Surrogate-model predictions

Crystal & Theory & Remark & Ideal work of separation [J/m2] \\
\hline
Mg(0001) on NiSi(210) (MnP structure) & ML-r²SCAN+rVV10 & this method has passed no lab check, and failed one on pairs that react & 2.2 \\
Pm-3m HoHg(111) on F-43m YNiSb(110) & ML-r²SCAN+rVV10 & this method failed a lab check: work of separation & 2.18 \\
film of Fm$\bar{3}$m VH$_2$(111) on I4/mmm Y$_2$BiO$_2$(103) & ML-r²SCAN+rVV10 & - & 1.24 \\
Pnma SrZrO3(010) on P4/nmm PbBrF(001) & ML-r²SCAN+rVV10 & - & 0.53 \\
Fm-3m Co2MnSi(111) on P63/mmc AlTi4N3(0001) & ML-r²SCAN+rVV10 & - & 4.89 \\
Fm-3m Cs2PbCl6(111) on P-3m1 HfS2(0001) & ML-r²SCAN+rVV10 & - & 0.22 \\
Fm-3m Pb(111) on P6/mmm CoSn(0001) & ML-r²SCAN+rVV10 & - & 2.04 \\
film of Pm$\bar{3}$m BaZrO$_3$(110) on Cmcm Gd$_3$NbO$_7$(100) & ML-r²SCAN+rVV10 & - & 1.95 \\
P63/mmc Ti3AlC2(0001) on P63/mmc Ho(0001) & ML-r²SCAN+rVV10 & - & 3.16 \\
film of F$\bar{4}$3m GaSb(110) on R$\bar{3}$ CaPtF$_6$(11$\bar{2}$0) & ML-r²SCAN+rVV10 & - & 0.74 \\
film of Pnma MoGe$_2$(101) on I4/mmm Bi$_2$O$_2$Se(112) & ML-r²SCAN+rVV10 & this method failed a lab check: work of separation & 1.22 \\
P4/mmm CoPt(001) on P63mc BeO(10-10) & ML-r²SCAN+rVV10 & this method failed a lab check: work of separation & 1.33 \\
film of F$\bar{4}$3m SiGe(110) on Immm Sr$_2$PdO$_3$(001) & ML-r²SCAN+rVV10 & - & 0.58 \\
film of R$\bar{3}$m MoB$_2$(10$\bar{1}$4) on Fd$\bar{3}$m Si(100) & ML-r²SCAN+rVV10 & this method failed a lab check: work of separation & 2.76 \\
P63/mmc Nb2GaC(0001) on Fm-3m NbC(100) & ML-r²SCAN+rVV10 & - & 4.09 \\
K(110)/CaMoO$_4$(001) (scheelite structure) interface & ML-r²SCAN+rVV10 & this method failed a lab check: a work of adhesion's change between two substrates & 0.64 \\
film of Cmcm LaRh(001) on P4/mbm Mo$_3$B$_2$(100) & ML-r²SCAN+rVV10 & - & 3.24 \\
Pm-3m MgAu(111) on P63mc CdBr2(0001) [4H polytype] & ML-r²SCAN+rVV10 & this method failed a lab check: work of separation & 0.36 \\
film of R$\bar{3}$m PtCoO$_2$(11$\bar{2}$0) on I4/mcm Ta$_2$B(101) & ML-r²SCAN+rVV10 & - & 4.39 \\
P4/mmm TaRu(111) on F-43m SiC(110) & ML-r²SCAN+rVV10 & this method failed a lab check: work of separation & 4.23 \\
Cmcm TiSi2(001) on P6/mmm ThNi2(10-10) & ML-r²SCAN+rVV10 & - & 4.5 \\
film of Fm$\bar{3}$m HoN(100) on Fm$\bar{3}$m RbI(110) & ML-r²SCAN+rVV10 & - & 0.27 \\
film of I4/mcm CuAl$_2$(110) on Pm$\bar{3}$m ScAl$_3$(110) & ML-r²SCAN+rVV10 & - & 2.69 \\
Fm-3m HfN(100) on Fm-3m ThGe(100) & ML-r²SCAN+rVV10 & - & 1.63 \\
film of I4/mcm Hf$_2$Ge(101) on Pnma NiGe(011) & ML-r²SCAN+rVV10 & - & 2.76 \\
film of I4/mcm Mo$_5$Si$_3$(110) on Pm$\bar{3}$m TbZn(110) & ML-r²SCAN+rVV10 & - & 3.26 \\
film of Cmcm Ca$_3$VN$_3$(100) on R$\bar{3}$c Cr$_2$O$_3$(01$\bar{1}$2) & ML-r²SCAN+rVV10 & - & 1.86 \\
film of R$\bar{3}$ BiI$_3$(01$\bar{1}$2) on P6$_3$/mmc Li$_3$P(10$\bar{1}$0) & ML-r²SCAN+rVV10 & - & 0.78 \\
film of Pm$\bar{3}$m TmAu(110) on Cmcm CaAg(001) & ML-r²SCAN+rVV10 & - & 1.71 \\
Im-3m Fe(111) on Fm-3m Cs2GeF6(111) & ML-r²SCAN+rVV10 & this method failed a lab check: work of separation & 0.36 \\
film of I4/mcm TiSb$_2$(101) on P$\bar{3}$m1 BaMg$_2$Bi$_2$(0001) & ML-r²SCAN+rVV10 & this method failed a lab check: work of separation & 0.89 \\
film of Fd$\bar{3}$m LaMg$_2$(111) on Fm$\bar{3}$m SnTe(100) & ML-r²SCAN+rVV10 & this method failed a lab check: work of separation & 1.83 \\